A fitted model's guesses for possibly hypothetical materials.

Compound & Symmetry & Method & Optical absorption coefficient for vertical transitions at a wavelength of 589 nm [per μm] \\
\hline
Rb$_4$SeSCl$_4$F$_8$ & #139 & ML-r²SCAN shifted to the HSE06 gap & 0.0 \\
ZnSnUO$_6$ & #163 & ML-r²SCAN shifted to the HSE06 gap & 0.0 \\
CsSbO$_3$ & #62 & ML-r²SCAN shifted to the HSE06 gap & 0.0 \\
As$_2$S$_5$ & #12 & ML-r²SCAN+rVV10 shifted to the HSE06 gap & 0.4 \\